Sc2EuP (Cmcm) | ML-r²SCAN | G: 35.6 GPa
Ag5Al2 intermetallic (C2/m), (201) slab | ML-r²SCAN | E_ads(N) from r2SCAN: 0.14 eV